According to ML-r²SCAN+rVV10, monolayer Bi2Te3 on Rh(100) has an energy per unit area to separate the interface into unrelaxed slabs of 3.07 J m⁻².
At the ML-r²SCAN+rVV10 level, ML MoSSe (S side down)/Sn(101) shows an energy per unit area to separate the interface into unrelaxed slabs of 0.41 J m⁻².
At the ML-r²SCAN+rVV10 level, ML PtSe<sub>2</sub>/NbSe<sub>2</sub> shows an energy per unit area to separate the interface into unrelaxed slabs of 0.31 J m⁻².
According to ML-r²SCAN+rVV10, ML WSSe (S side down)/Fe(100) has an energy per unit area to separate the interface into unrelaxed slabs of 1.27 J m⁻².
According to ML-r²SCAN+rVV10, ML α-In<sub>2</sub>Se<sub>3</sub> (octahedral In down)/Al(110) has an energy per unit area to separate the interface into unrelaxed slabs of 1.70 J m⁻².
At the ML-r²SCAN+rVV10 level, ML antimonene/Ni(100) shows an energy per unit area to separate the interface into unrelaxed slabs of 1.97 J m⁻².
According to ML-r²SCAN+rVV10, ML HfS<sub>2</sub>/Td-WTe<sub>2</sub> has an energy per unit area to separate the interface into unrelaxed slabs of 0.25 J m⁻².
At the ML-r²SCAN+rVV10 level, monolayer h-BN on NbSe2 shows an energy per unit area to separate the interface into unrelaxed slabs of 0.27 J m⁻².